Estimates, from a fitted model

Columns: ML-estimated formation energy [eV/atom]; ML-estimated bulk modulus B [GPa]; ML-estimated polycrystalline shear modulus [GPa]; ML-estimated Young modulus [gigapascals]
PPt: -0.57 186 58 160
Cs2SnF6: -2.98 18.5 9.5 24
Sr3Al4Sb3P3: -0.87 51 29.5 73
CsGa: -0.22 13.6 6.8 18
Ag2OsGeS4: -0.33 67 21.0 58
Al2Gd8Ru2O19: -3.27 153 72 190
HfIr (Pm-3m): -0.98 214 53 140
SSi: -0.59 28.2 20.8 51
BaEu2O4: -3.32 110 51 130
ZrB: -0.84 175 131 320
Bi2Mn3Sn3Ag6O15: -1.30 115 41.5 110
Nb2C: -0.60 236 111 290
CsC2Br5: -0.49 8.5 4.45 11
Mn0.99Zn0.01O0.89: -1.98 149 57 140
RbSm9V6O29: -3.24 100 45.1 120
Mg5Ge2: -0.30 51 41.5 100
Hg9Bi2I6O9: -0.64 39.2 14.7 39
Al5Fe2: -0.26 125 82 200
Rb2SeO3 (P21/c, No. 14): -1.66 22.5 11.2 29
Hf2SeN2 (P1, No. 1): -1.89 166 85 210
CeRb3Br6 (Fm-3m, No. 225): -2.11 14.2 6.5 17
Ca(OH)2·H2O: -1.68 34.5 19.7 50
Be2Si2C: -0.07 138 102 240
Nb3.75Ge0.25 (Pm-3n, No. 223): -0.09 187 49.5 140
CsBCl2: -1.56 12.4 5.8 15
CaPt (P63/mmc, No. 194): -0.85 82 30.6 80
MgZr: -0.04 63 31.6 80
Sc4Bi2O9: -2.96 117 61 160
CoCl3O12: -0.26 21.3 12.7 31
LaGe4: -0.44 71 36.3 90
AlBrO: -2.54 36.7 27.1 66
Se0.84Rh0.16: -0.27 36.0 22.3 56